Estimated by a model fitted to DFT

At the ML-HSE06 hybrid DFT level, a Cu_i-Si_Al pair in rhombohedral LAO (space group R-3c) (remark: shallow levels aren't counted) shows a charge-state transition level (+3/+4) referenced to the VBM of 0.4 eV. According to surrogate HSE06 hybrid DFT, Na on Ge's site next to Sb on Ge's site in rutile GeO2 (space group P42/mnm) (remark: shallow levels aren't counted) has a charge-state transition level (-1/0) referenced to the VBM of 1.09 eV. According to ML-predicted HSE06 hybrid DFT, a Ca_Hf-Ca_Hf pair in baddeleyite-type hafnia (remark: shallow levels aren't counted) has a charge-state transition level (-4/-2) referenced to the VBM of 2.04 eV. At the ML-estimated HSE06 hybrid DFT level, a Si_In-Be_In pair in bixbyite indium(III) oxide (remark: shallow levels aren't counted) shows a charge-state transition level (0/+1) referenced to the VBM of 1.22 eV. At the ML-HSE06 hybrid DFT level, a vacancy of C next to interstitial N in C (space group Fd-3m) (remark: shallow levels aren't counted) shows a charge-state transition level (-1/0) referenced to the VBM of 2.64 eV. At the ML-estimated HSE06 hybrid DFT level, an In_C-F_C pair in 4H-silicon carbide (remark: shallow levels aren't counted) shows a charge-state transition level (0/+1) referenced to the VBM of 1.51 eV. According to estimated HSE06 hybrid DFT, a Li_i-S_As pair in GaAs (gallium(III) arsenide) (remark: shallow levels aren't counted) has a charge-state transition level (0/+2) referenced to the VBM of 1.14 eV. At the ML-HSE06 hybrid DFT level, a Ni_i-Cu_Ga pair in GaN (gallium(III) nitride) (remark: shallow levels aren't counted) shows a charge-state transition level (0/+1) referenced to the VBM of 0.59 eV. According to ML-HSE06 hybrid DFT, N on O's site next to interstitial Be in theta-Al2O3 (space group C2/m) (remark: shallow levels aren't counted) has a charge-state transition level (+1/+2) referenced to the VBM of 0.46 eV. According to surrogate HSE06 hybrid DFT, a Cl_i-Pt_Si pair in Si (silicon) (remark: shallow levels aren't counted) has a charge-state transition level (0/+1) referenced to the VBM of 0.58 eV. According to ML-estimated HSE06 hybrid DFT, a W_Zr-Nb_Zr pair in monoclinic zirconium dioxide (remark: shallow levels aren't counted) has a charge-state transition level (+2/+3) referenced to the VBM of 2.85 eV. At the ML-estimated HSE06 hybrid DFT level, a Cd_Mg-Be_Mg pair in MgO (magnesia) (remark: shallow levels aren't counted) shows a charge-state transition level (+1/+2) referenced to the VBM of 0.11 eV. At the ML-predicted HSE06 hybrid DFT level, a Ni_i-Sn_Ga pair in monoclinic gallium(III) oxide (remark: shallow levels aren't counted) shows a charge-state transition level (+2/+3) referenced to the VBM of 2.04 eV. According to ML-estimated HSE06 hybrid DFT, a V_O-P_O pair in low quartz (silicon dioxide) (remark: shallow levels aren't counted) has a charge-state transition level (0/+1) referenced to the VBM of 4.01 eV. According to ML-estimated HSE06 hybrid DFT, a N_i-Na_Y pair in bixbyite yttria (remark: shallow levels aren't counted) has a charge-state transition level (-5/-4) referenced to the VBM of 4.94 eV. At the ML-HSE06 hybrid DFT level, a N_i-W_In pair in InP (indium(III) phosphide) (remark: shallow levels aren't counted) shows a charge-state transition level (0/+1) referenced to the VBM of 0.98 eV. At the surrogate HSE06 hybrid DFT level, a Co_i-Al_Cu pair in cuprite copper(I) oxide (remark: shallow levels aren't counted) shows a charge-state transition level (0/+1) referenced to the VBM of 1.55 eV. At the ML-HSE06 hybrid DFT level, interstitial Na next to interstitial Na in diamond-cubic Ge (space group Fd-3m) (remark: shallow levels aren't counted) shows a charge-state transition level (0/+2) referenced to the VBM of 0.64 eV. According to estimated HSE06 hybrid DFT, an Y_Sn-B_Sn pair in α-stannous oxide (space group P4/nmm) (remark: shallow levels aren't counted) has a charge-state transition level (0/+1) referenced to the VBM of 0.19 eV. At the ML-HSE06 hybrid DFT level, a vacancy of Sb next to interstitial Mn in zinc-blende GaSb (space group F-43m) (remark: shallow levels aren't counted) shows a charge-state transition level (0/+1) referenced to the VBM of 0.2 eV. According to estimated HSE06 hybrid DFT, W on Si's site next to a vacancy of O in Si2N2O (space group Cmc21) (remark: shallow levels aren't counted) has a charge-state transition level (-1/0) referenced to the VBM of 4.79 eV. According to surrogate HSE06 hybrid DFT, a H_i-In_La pair in hexagonal lanthana (space group P-3m1) (remark: shallow levels aren't counted) has a charge-state transition level (-3/-1) referenced to the VBM of 4.83 eV. At the estimated HSE06 hybrid DFT level, a Ga_As-Cu_Ga pair in CuAu-I ordered In0.5Ga0.5As (space group P-4m2) (ordered alloy structure) (remark: shallow levels aren't counted) shows a charge-state transition level (0/+1) referenced to the VBM of 0.1 eV. At the ML-predicted HSE06 hybrid DFT level, a Li_i-Lu_Al pair in AlN (aluminum nitride) (remark: shallow levels aren't counted) shows a charge-state transition level (-1/+1) referenced to the VBM of 5.2 eV. According to estimated HSE06 hybrid DFT, a K_i-Sn_B pair in cubic boron arsenide (space group F-43m) (remark: shallow levels aren't counted) has a charge-state transition level (0/+2) referenced to the VBM of 1.69 eV. According to ML-predicted HSE06 hybrid DFT, a Cr_i-Sb_Si pair in zinc-blende Si0.5Ge0.5 (ordered alloy structure) (remark: shallow levels aren't counted) has a charge-state transition level (+1/+2) referenced to the VBM of 0.43 eV. At the ML-predicted HSE06 hybrid DFT level, a Mo_Zr-F_O pair in ZrSiO4 (zirconium orthosilicate) (space group I4_1/amd) (remark: shallow levels aren't counted) shows a charge-state transition level (0/+1) referenced to the VBM of 4.63 eV. At the ML-estimated HSE06 hybrid DFT level, an O_i-S_Te pair in CdTe (cadmium telluride) (remark: shallow levels aren't counted) shows a charge-state transition level (0/+1) referenced to the VBM of 0 eV. At the surrogate HSE06 hybrid DFT level, a Cr_i-Ga_Hf pair in ordered Hf0.5Zr0.5O2 (space group Pc) (ordered alloy structure) (remark: shallow levels aren't counted) shows a charge-state transition level (+2/+3) referenced to the VBM of 1.57 eV. At the estimated HSE06 hybrid DFT level, a Ta_B-Na_B pair in BN (boron nitride) (space group F-43m) (remark: shallow levels aren't counted) shows a charge-state transition level (-1/0) referenced to the VBM of 4.45 eV. At the ML-HSE06 hybrid DFT level, a Ta_Be-Mo_Be pair in wurtzite beryllia (space group P6_3mc) (remark: shallow levels aren't counted) shows a charge-state transition level (-1/0) referenced to the VBM of 7.22 eV. According to estimated HSE06 hybrid DFT, C on Si's site next to Se on N's site in beta-Si3N4 (space group P63/m) (remark: shallow levels aren't counted) has a charge-state transition level (-3/-1) referenced to the VBM of 4.84 eV.